Estimated by a model fitted to DFT

surrogate HSE06 run on alpha-Al2O3 (R-3c), Be on Al's site next to interstitial O finished: association energy (isolated defects minus complex) for Be_Al⁻ + Oᵢ⁺ → (Be_Al-Oᵢ)⁰ = 1.55 eV
estimated HSE06 run on alpha-SnO (P4/nmm), S on O's site next to a vacancy of Sn finished: association energy (isolated defects minus complex) for S_O⁰ + V_Sn²⁻ + h⁺ → (S_O-V_Sn)⁻ = 1.12 eV
ML-predicted HSE06 run on 2H-WSe2 (P63/mmc), Re on W's site next to interstitial vanadium (V, which isn't a vacancy) finished: association energy (isolated defects minus complex) for Re_W⁺ + vanadiumᵢ⁺ → (Re_W-vanadiumᵢ)²⁺ = 0 eV
ML-HSE06 run on ordered Hf₀.₅Zr₀.₅O₂ (Pc, No. 7), indium–carbon complex (In_Zr–C_O), ordered alloy finished: association energy (isolated defects minus complex) for C_O⁴⁺ + In_Zr⁻ → (C_O-In_Zr)³⁺ = 1.31 eV
ML-estimated HSE06 run on rhombohedral LaAlO3 (R-3c), Cd on Al's site next to Mg on Al's site finished: association energy (isolated defects minus complex) for Fermi energy at the conduction band edge = -0.13 eV
ML-predicted HSE06 run on zinc-blende InP (F-43m), C on In's site next to interstitial C finished: association energy (isolated defects minus complex) for Fermi energy at the valence band edge = 1.3 eV
estimated HSE06 run on GaAs, complex of the vanadium interstitial and the vanadium interstitial finished: association energy (isolated defects minus complex) for neutral pair from neutral constituents = 1.03 eV
estimated HSE06 run on zincblende Si₀.₅Ge₀.₅, selenium–phosphorus complex (Se_Si–P_Ge), ordered alloy finished: association energy (isolated defects minus complex) for P_Ge⁺ + Se_Si⁰ → (P_Ge-Se_Si)⁺ = 0.69 eV
surrogate HSE06 run on cuprite (Cu₂O), lithium–barium complex (Liᵢ–Ba_Cu) finished: association energy (isolated defects minus complex) for Fermi energy at the conduction band edge = 0.01 eV
ML-estimated HSE06 run on hexagonal La2O3 (P-3m1), C on O's site next to interstitial C finished: association energy (isolated defects minus complex) for neutral pair from neutral constituents = 3.22 eV
ML-estimated HSE06 run on zinc-blende CdTe (F-43m), P on Te's site next to interstitial Fe finished: association energy (isolated defects minus complex) for P_Te⁻ + Feᵢ⁺ → (P_Te-Feᵢ)⁰ = 0.62 eV
surrogate HSE06 run on monoclinic HfO₂, silicon–scandium complex (Si_O–Sc_Hf) finished: association energy (isolated defects minus complex) for Sc_Hf⁻ + Si_O²⁺ → (Sc_Hf-Si_O)⁺ = 1.18 eV
ML-predicted HSE06 run on cubic ZnSe, pair made of Zn-site Ge and Zn-site B finished: association energy (isolated defects minus complex) for B_Zn⁺ + Ge_Zn²⁺ → (B_Zn-Ge_Zn)³⁺ = -0.46 eV
surrogate HSE06 run on AlN, titanium–sodium complex (Ti_Al–Na_Al) finished: association energy (isolated defects minus complex) for Na_Al⁰ + Ti_Al⁺ → (Na_Al-Ti_Al)⁺ = 0.5 eV
estimated HSE06 run on GaN, sodium–magnesium complex (Na_Ga–Mg_Ga) finished: association energy (isolated defects minus complex) for Mg_Ga⁻ + Na_Ga⁻ → (Mg_Ga-Na_Ga)²⁻ = -0.18 eV
estimated HSE06 run on diamond cubic Si (Fd-3m), Te on Si's site next to interstitial Na finished: association energy (isolated defects minus complex) for Te_Si⁺ + Naᵢ⁺ → (Te_Si-Naᵢ)²⁺ = -0.23 eV
ML-estimated HSE06 run on rutile GeO2 (P42/mnm), interstitial F next to interstitial Na finished: association energy (isolated defects minus complex) for Fᵢ⁰ + Naᵢ⁺ → (Fᵢ-Naᵢ)⁺ = 0.42 eV
surrogate HSE06 run on Ge, tellurium–arsenic complex (Te_Ge–As_Ge) finished: association energy (isolated defects minus complex) for As_Ge⁺ + Te_Ge²⁺ → (As_Ge-Te_Ge)³⁺ = -0.86 eV
ML-estimated HSE06 run on quartz (SiO₂) (P3₂21, No. 154), oxygen–silicon complex (Oᵢ–Si_O) finished: association energy (isolated defects minus complex) for Si_O²⁻ + Oᵢ²⁻ → (Si_O-Oᵢ)⁴⁻ = -0.97 eV
ML-predicted HSE06 run on cubic In₂O₃, nitrogen–calcium complex (N_O–Ca_In) finished: association energy (isolated defects minus complex) for Ca_In⁻ + N_O⁴⁺ → (Ca_In-N_O)³⁺ = 1.99 eV
ML-estimated HSE06 run on wurtzite BeO, vacancy–scandium complex (V_O–Sc_Be) finished: association energy (isolated defects minus complex) for Sc_Be⁻ + V_O⁻ → (Sc_Be-V_O)²⁻ = 4.9 eV
surrogate HSE06 run on 4H-SiC (P6₃mc, No. 186), copper–lithium complex (Cuᵢ–Li_Si) finished: association energy (isolated defects minus complex) for Li_Si³⁻ + Cuᵢ⁺ → (Li_Si-Cuᵢ)²⁻ = 2.78 eV
estimated HSE06 run on beta-Si₃N₄, tantalum–phosphorus complex (Ta_Si–P_N) finished: association energy (isolated defects minus complex) for P_N²⁻ + Ta_Si⁻ → (P_N-Ta_Si)³⁻ = 0.84 eV
estimated HSE06 run on m-ZrO₂, nitrogen–iron complex (Nᵢ–Feᵢ) finished: association energy (isolated defects minus complex) for Feᵢ²⁺ + Nᵢ²⁺ → (Feᵢ-Nᵢ)⁴⁺ = -0.32 eV
estimated HSE06 run on rutile SnO₂, chlorine–aluminum complex (Clᵢ–Al_Sn) finished: association energy (isolated defects minus complex) for Al_Sn⁻ + Clᵢ⁺ → (Al_Sn-Clᵢ)⁰ = 1.1 eV
estimated HSE06 run on sinoite (Si₂N₂O), oxygen–zinc complex (Oᵢ–Zn_Si) finished: association energy (isolated defects minus complex) for Fermi energy at the valence band edge = 1.01 eV
ML-predicted HSE06 run on C (Fd-3m), N on C's site next to Zr on C's site finished: association energy (isolated defects minus complex) for Fermi energy at the conduction band edge = 2.65 eV
estimated HSE06 run on rutile TiO₂ (P4₂/mnm, No. 136), zirconium–arsenic complex (Zr_Ti–As_O) finished: association energy (isolated defects minus complex) for neutral pair from neutral constituents = -0.1 eV
ML-predicted HSE06 run on ZnO, chlorine–vacancy complex (Clᵢ–V_Zn) finished: association energy (isolated defects minus complex) for neutral pair from neutral constituents = 4.16 eV
estimated HSE06 run on CaF2 (Fm-3m), Li on Ca's site next to a vacancy of Ca finished: association energy (isolated defects minus complex) for Li_Ca⁻ + V_Ca⁰ → (Li_Ca-V_Ca)⁻ = 0.83 eV
ML-estimated HSE06 run on 2H-MoS2 (P63/mmc), P on S's site next to Se on S's site finished: association energy (isolated defects minus complex) for P_S⁻ + Se_S⁰ → (P_S-Se_S)⁻ = -0.04 eV
ML-HSE06 run on InGaZnO4 (P2/m), Ge on In's site next to Nb on In's site, an ordered alloy finished: association energy (isolated defects minus complex) for Fermi energy at the conduction band edge = -0.48 eV